Q: What does ML-r2SCAN meta-GGA give for TeS₂ (tellurium disulfide) (space group #60) (remark: without LO-TO splitting)?
A: The top optical phonon is 407 cm-1.

Q: What does ML-r2SCAN meta-GGA give for strontium iridium oxide (Sr₃IrO₅) (space group #2) (remark: without LO-TO splitting)?
A: The top optical phonon is 671 cm-1.